A Sn-on-Cu antisite (Sn_Cu) in Be2Cr2Cu4Sn2S11 (P2_1/c, no. 14) was studied in ML-r²SCAN with HSE06 band edges (remark: further charges may be stable), where its (+1/0) level relative to the valence band maximum equals 1.25 eV.

Within ML-hybrid DFT (HSE06), Ti12O23(O2) (Cm) is found to have a predicted Eg of 3.57 eV.

Within ML-DFT (r2SCAN), the Pr2ZnIr2 (310) surface (C222_1, no. 20) is found to have a WF of 3.23 eV.

the InxAl1−xN (x = 0.3125)–AlxGa1−xN (x = 0.375) heterointerface (substrate: In0.1875Ga0.8125N(0001)) was studied in ML-HSE06 + spin-orbit coupling (remark: this method failed a lab check), where its band offset VBM(first layer) − VBM(second layer) equals 0.02 eV.